Machine-learning estimates, not calculations

{"formula": "HfSiO4", "sg": "I41/amd", "case": "Al migration by the interstitial mechanism, zircon-type, charge -1", "xc": "estimated r2SCAN", "migration barrier [eV]": 0.96}
{"formula": "rutile GeO2", "sg": "P42/mnm", "case": "Ca_i diffusion, q=+2", "xc": "estimated HSE06", "migration barrier [eV]": 0.45}
{"formula": "ZrO2", "sg": "P42/nmc", "case": "Sb migration by the interstitial mechanism, tetragonal, charge +5", "xc": "ML-predicted HSE06", "migration barrier [eV]": 2.86}
{"formula": "CaF2", "sg": "Fm-3m", "case": "Se migration by the interstitial mechanism, fluorite-type, charge 0", "xc": "surrogate HSE06", "migration barrier [eV]": 0.81}